ML estimates for materials that may not exist (not simulated directly):

Calculations on largely disordered AgAl on amorphous Al2O3 with 2 O/nm² between them with ML-r2SCAN meta-GGA (remark: a learned potential made the glass) yield an ideal work of separation with unrelaxed surfaces of 2.50 J/m2.